Estimated by a model fitted to DFT

Formula; Space group; Case; Functional; Result
germanium; -; interstitial Fe in charge state +2; ML-estimated r2SCAN; migration barrier 0.49 eV
SiC; P63mc; Mg on interstitial sites in the +2 charge state, 4H; ML-estimated HSE06; rate-limiting migration barrier 2.49 eV
NiSi2; Fm-3m; vacancy-mediated copper diffusion, fluorite-type, on Si's site, paired with a vacancy of Si; ML-estimated r2SCAN; migration barrier 1.76 eV
rock-salt TiN; -; Se_N–V_N complex; estimated r2SCAN; migration enthalpy 3.78 eV
zircon, ZrSiO4; -; C in interstitial configuration with charge -2; surrogate HSE06; long-range migration barrier 1.39 eV
Ag; Fm-3m; H migration by the vacancy mechanism, fcc, on Ag's site, paired with a vacancy of Ag; estimated r2SCAN; activation energy for migration 0.41 eV
TiO2; P42/mnm; Mo_Ti + V_Ti complex carrying total charge -2, rutile; surrogate HSE06; migration energy 2.55 eV
HfO2; -; Pd_int, q = +2, monoclinic; estimated HSE06; energy barrier for diffusion (excluding formation) 3.7 eV
bixbyite Sc2O3; -; Mo on interstitial sites in the +2 charge state; ML-r2SCAN; activation energy for migration 2.14 eV
Si; Fd-3m; Bi migration by the interstitial mechanism, diamond-cubic, charge +1; ML-estimated r2SCAN; migration barrier 1.19 eV
rock-salt TiC; -; Au_Ti-V_Ti pair; ML-estimated r2SCAN; migration energy 5.24 eV
Al2O3; R-3c; migration of interstitial Bi, corundum, charge +5; estimated HSE06; rate-limiting migration barrier 4.67 eV
β-Ga2O3; -; Pd_i carrying total charge +4; ML-predicted r2SCAN; long-range migration barrier 1.4 eV
BeO; P63mc; interstitial Zr atoms with charge 0, wurtzite; ML-estimated r2SCAN; migration enthalpy 1.62 eV
LiTaO3; -; Pt_i, q = 0, rhombohedral; ML-estimated HSE06; activation energy for migration 1.14 eV
wurtzite ZnO; -; interstitially diffusing Ru [0]; ML-r2SCAN; long-range migration barrier 1.26 eV